LaInO$_3$(100) on AlP(110) by ML-r²SCAN+rVV10 with HSE06 band edges -> valence band lineup (LaInO$_3$ measured from AlP) -2.0 eV
BaMo on amorphous HfO2 with 4.5 O/nm² between them by ML-r2SCAN meta-GGA (remark: a learned potential made the glass) -> unrelaxed W$_{ad}$ 2.6 J/m^2
In(101)/AlF$_3$(11$\bar{2}$0) (rhombohedral trifluoride type) by ML-r²SCAN+rVV10 (remark: this method failed a lab check) -> interface separation energy 0.2 J/m^2
AlIn$_7$As$_8$ (space group #156), (10$\bar{1}$0) surface plane, from the bulk band edges by ML-HSE06 hybrid DFT -> IP 5.2 eV
C$_{12}$H$_{10}$N$_2$O (space group #7) by ML-HSE06 hybrid DFT -> E$_f$ 0.0 eV per atom
Ta$_5$ScC$_5$ (space group #12) by ML-r2SCAN meta-GGA -> E$_f$ -0.7 eV per atom
non-crystalline Si–Y–B–O (26.1 at.% Si, 5.6 at.% Y, 3.1 at.% B and 65.2 at.% O) by ML-r²SCAN with HSE06's shift (remark: a learned potential made the glass; this method failed a lab check) -> predicted E$_{Tauc}$ 6.7 eV
RhCo$_2$Ta$_2$ (space group #127) by ML-r2SCAN meta-GGA -> K$_0$ 244 GPa
Li in Co at 900 K by ML-r2SCAN meta-GGA -> ΔG$_{seg}$ at grain boundaries -0.2 eV
Cu2ZnSiS4 (space group Pmn21), Li on Zn's site by ML-r²SCAN with HSE06 band edges (remark: further charges may be stable) -> acceptor ionization energy (-1/0) 0.1 eV
YSc$_3$Sb$_4$Ru$_3$Rh (space group #216) by ML-r2SCAN meta-GGA -> electrical resistivity at 300 K 52 μΩ cm
BiScO3/Ba0.5Pb0.5Sn0.25Ti0.75O3 on SrTiO3(001) by an ML model of a dielectric-dependent hybrid + SOC (remark: this method failed a lab check) -> valence band lineup (BiScO$_3$ measured from Ba$_{0.5}$Pb$_{0.5}$Sn$_{0.25}$Ti$_{0.75}$O$_3$) 0.3 eV
CuCo$_3$LuB (space group #25) by ML-r2SCAN meta-GGA -> Drude plasma energy ħΩ_p 2.8 eV
Ti2AgRu (space group Fm-3m) by ML-r2SCAN meta-GGA -> shear modulus G 44 GPa
Nb(110)/B-terminated MgB$_2$(10$\bar{1}$4) (aluminium diboride type) by ML-r²SCAN+rVV10 (remark: this method failed a lab check) -> interface separation energy 3.7 J/m^2
amorphous Sc$_{19}$Si$_{17.5}$O$_{63.5}$ by ML-r2SCAN meta-GGA (remark: a learned potential made the glass) -> energy of formation -3.3 eV per atom
PtIrSi$_2$ (space group #26), (102) surface plane by ML-r2SCAN meta-GGA -> surface energy 1.8 J/m^2
La$_2$CaP (space group #166), neutral Ca monovacancy, in the calcium-rich limit by ML-r²SCAN+rVV10 -> ΔE$_f$ 1.4 eV
TaHf$_3$Sc$_2$N$_6$ (space group #12) by ML-r2SCAN meta-GGA -> E$_f$ -1.9 eV per atom
Bi$_2$InKCs$_2$ (space group #72) by ML-r²SCAN+rVV10 -> CBM effective mass 0.13 m₀
amorphous Si59Ni41 oxynitride with 42% N by ML-r²SCAN+rVV10 (remark: a learned potential made the glass) -> formation energy E$_f$ -1.7 eV per atom
SnTlCsS$_3$ (space group #2) by ML-r2SCAN meta-GGA -> r2SCAN high-frequency relative permittivity 4.8
P$_{28}$S$_5$ (space group #7) by ML-r²SCAN+rVV10 (remark: without LO-TO splitting) -> maximum zone-center phonon frequency (no LO-TO splitting) 533 cm^-1
CaSiSb$_2$ (space group #122), (102) surface plane, from the bulk band edges by ML-r²SCAN+rVV10 -> IP 4.1 eV